Learned estimates of DFT results for materials that may not exist (not simulated directly)

formula & space group & case & theory & defect formation energy [eV] \\
\hline
AgCu$_2$F$_9$K$_3$ & P$\bar{3}$m1 & point defect v$_{\mathrm{F}}^{0}$, F-rich conditions & ML-DFT-r2SCAN & 2.73 \\
CoCr$_3$Ir$_{12}$ & P4/mmm & point defect v$_{\mathrm{Co}}^{0}$, Co-rich conditions & ML-DFT-r2SCAN & 2.04 \\
AgNi$_5$P & P4/mmm & point defect v$_{\mathrm{Ni}}^{0}$, Ni-rich conditions & ML-DFT-r2SCAN & 0.66 \\
Co$_3$Ge$_2$S$_2$ & R$\bar{3}$m & point defect v$_{\mathrm{Co}}^{0}$, Co-rich conditions & ML-DFT-r2SCAN & 0.89 \\
In$_2$Se$_3$Zr & P2$_1$/m & point defect v$_{\mathrm{Se}}^{0}$, Se-rich conditions & ML-r2SCAN+rVV10 & 2.63 \\
AuNaSn$_2$ & Cmcm & point defect v$_{\mathrm{Na}}^{0}$, Na-rich conditions & ML-DFT-r2SCAN & 1.11 \\
Ag$_2$HfP$_2$ & P$\bar{3}$m1 & point defect v$_{\mathrm{P}}^{0}$, P-rich conditions & ML-DFT-r2SCAN & 1.68 \\
O$_6$V$_2$Zn & C2/m & point defect Va$_{\mathrm{Zn}}^{0}$, Zn-rich conditions & ML-DFT-r2SCAN & 6.36 \\
InS$_6$Tb$_3$ & Pnnm & point defect v$_{\mathrm{S}}^{0}$, S-rich conditions & ML-DFT-r2SCAN & 2.29 \\
KGe3TaO9 & P41212 & neutral K vacancy, K-rich & ML-DFT-r2SCAN & 6.06 \\
CuMgZn$_2$ & I4/mmm & point defect v$_{\mathrm{Mg}}^{0}$, Mg-rich conditions & ML-DFT-r2SCAN & 0.18 \\
Gd$_3$N$_8$Tb$_4$Zn & I4/mmm & point defect v$_{\mathrm{N}}^{0}$, N-rich conditions & ML-DFT-r2SCAN & -0.04 \\